A fitted model's guesses for known or invented materials (not simulated directly).

We ran ML-r2SCAN on Zr7AlCo7Si14Ni8 (space group I-4m2) and found that its bulk elastic modulus is 188 GPa.
We ran ML-r2SCAN on Rh3RuP2 (rhodium ruthenium phosphide) (space group I4/mmm) and found that its bulk elastic modulus is 252 GPa.
When RuPt3O8 (ruthenium platinum oxide) (space group Pbcn) is calculated with ML-r2SCAN, the bulk elastic modulus is 245 GPa.
When monoclinic erbium nickelate is calculated with ML-r2SCAN, the bulk elastic modulus is 204 GPa.